Surrogate-model predictions.

[ML-r2SCAN+rVV10 with HSE06 band edges] K3InAs2 in P-1, interstitial As, in the growth that favours it most (remark: further charges may be stable): formation energy ΔE_f with the Fermi level at the center of the bandgap = 0.78 eV
[ML-r2SCAN with HSE06 band edges] KNa₂BO₃ in Pmmn, P atom occupying an O lattice site (P_O), in the growth regime where the defect forms most readily (remark: further charges may be stable): formation energy ΔE_f with the Fermi level at the center of the bandgap = 2.76 eV
[an ML model of the study of a defect (r2SCAN, against HSE06's band edges, with one trapped carrier's self-interaction removed)] PaTaO₅ in C2/c, H at an interstitial site (Hᵢ) (remark: further charges may be stable): energy of formation of the defect with the Fermi energy at the gap centre, in the growth limit that favours it = -0.04 eV
[an ML model of the study of a defect (r2SCAN+rVV10, against HSE06's band edges, with one trapped carrier's self-interaction removed)] Bi₂OSe₂ in P4/nmm, Pb atom occupying a Bi lattice site (Pb_Bi) (remark: further charges may be stable): energy of formation of the defect with the Fermi energy at the gap centre, in the growth limit that favours it = 0.36 eV
[an ML model of the study of a defect (r2SCAN, against HSE06's band edges, with one trapped carrier's self-interaction removed)] CrVO4-type AlPO₄, C at an interstitial site (Cᵢ) (remark: further charges may be stable): energy of formation of the defect with the Fermi energy at the gap centre, in the growth limit that favours it = 6.07 eV
[an ML model of the study of a defect (r2SCAN, against HSE06's band edges, with one trapped carrier's self-interaction removed)] PN in F4̄3m, In atom occupying a P lattice site (In_P) (remark: further charges may be stable): energy of formation of the defect with the Fermi energy at the gap centre, in the growth limit that favours it = 3.31 eV
[ML-r2SCAN with HSE06 band edges] CaGeP₂ in I4̄2d, missing P atom (v_P), in the growth regime where the defect forms most readily (remark: further charges may be stable): formation energy ΔE_f with the Fermi level at the center of the bandgap = 1.54 eV
[ML-r2SCAN with HSE06 band edges] Li₃FeSn₄As₁₅ in P6₅22, missing Fe atom (v_Fe), in the growth regime where the defect forms most readily (remark: further charges may be stable): formation energy ΔE_f with the Fermi level at the center of the bandgap = 1.24 eV
[ML-r2SCAN with HSE06 band edges] AgZrVO₅ in C2/c, vanadium interstitial, in the growth regime where the defect forms most readily (remark: further charges may be stable): formation energy ΔE_f with the Fermi level at the center of the bandgap = 2.28 eV
[ML-r2SCAN with HSE06 band edges] MgSiP2 in I-42d, Sb on Si's site, in the growth that favours it most (remark: further charges may be stable): formation energy ΔE_f with the Fermi level at the center of the bandgap = 0.94 eV
[an ML model of the study of a defect (r2SCAN, against HSE06's band edges)] Ba2BeO3 in C2/c, interstitial O (remark: further charges may be stable): energy of formation of the defect with the Fermi energy at the gap centre, in the growth limit that favours it = 0.81 eV
[ML-r2SCAN+rVV10 with HSE06 band edges] RaCd₂P₂ in P3̄m1, Si atom occupying a P lattice site (Si_P), in the growth regime where the defect forms most readily (remark: further charges may be stable): formation energy ΔE_f with the Fermi level at the center of the bandgap = 1.33 eV
[ML-r2SCAN+rVV10 with HSE06 band edges] C₂₇H₄₁NO₈S in P1, S on the C site (S_C), in the growth regime where the defect forms most readily (remark: further charges may be stable): formation energy ΔE_f with the Fermi level at the center of the bandgap = 0.65 eV
[ML-r2SCAN with HSE06 band edges] Mg₃SiPN₅ in P2₁2₁2₁, P on the N site (P_N), in the growth regime where the defect forms most readily (remark: further charges may be stable): formation energy ΔE_f with the Fermi level at the center of the bandgap = 2.88 eV
[ML-r2SCAN with HSE06 band edges] MgSiO3 in Pbca, interstitial H, in the growth that favours it most (remark: further charges may be stable): formation energy ΔE_f with the Fermi level at the center of the bandgap = 1.29 eV
[an ML model of the study of a defect (r2SCAN, against HSE06's band edges)] ordered HgAs₁.₅P₀.₅ in P2₁2₁2₁, Te atom occupying a P lattice site (Te_P) (remark: further charges may be stable): energy of formation of the defect with the Fermi energy at the gap centre, in the growth limit that favours it = 0.78 eV
[an ML model of the study of a defect (r2SCAN, against HSE06's band edges)] Li₄Ta₃NbO₁₂ in R3, Hf atom occupying a Ta lattice site (Hf_Ta) (remark: further charges may be stable): energy of formation of the defect with the Fermi energy at the gap centre, in the growth limit that favours it = 0.16 eV
[ML-r2SCAN with HSE06 band edges] AgZn3GaS5 in P1, Mg on Ga's site, in the growth that favours it most (remark: further charges may be stable): formation energy ΔE_f with the Fermi level at the center of the bandgap = 0.09 eV
[ML-r2SCAN with HSE06 band edges] wurtzite-stannite Ag₂ZnSiS₄, P atom occupying a Si lattice site (P_Si), in the growth regime where the defect forms most readily (remark: further charges may be stable): formation energy ΔE_f with the Fermi level at the center of the bandgap = 0.86 eV
[an ML model of the study of a defect (r2SCAN, against HSE06's band edges, with one trapped carrier's self-interaction removed)] ZnBe₃Se₄ in I4̄2m, As atom occupying a Se lattice site (As_Se) (remark: further charges may be stable): energy of formation of the defect with the Fermi energy at the gap centre, in the growth limit that favours it = 0.36 eV
[ML-r2SCAN with HSE06 band edges] KHF₂ in I4/mcm, Na atom occupying a K lattice site (Na_K), in the growth regime where the defect forms most readily (remark: further charges may be stable): formation energy ΔE_f with the Fermi level at the center of the bandgap = 0.23 eV
[ML-r2SCAN with HSE06 band edges] Tb3CuGeSe7 in P63, Se vacancy, in the growth that favours it most (remark: further charges may be stable): formation energy ΔE_f with the Fermi level at the center of the bandgap = 1.25 eV
[ML-r2SCAN with HSE06 band edges] Ba₄AgAuO₆ in Cmcm, Se atom occupying an O lattice site (Se_O), in the growth regime where the defect forms most readily (remark: further charges may be stable): formation energy ΔE_f with the Fermi level at the center of the bandgap = 3.06 eV
[ML-r2SCAN+rVV10 with HSE06 band edges] Zn₃In₂Se₆ in R3, U atom occupying an In lattice site (U_In), in the growth regime where the defect forms most readily (remark: further charges may be stable): formation energy ΔE_f with the Fermi level at the center of the bandgap = 1.29 eV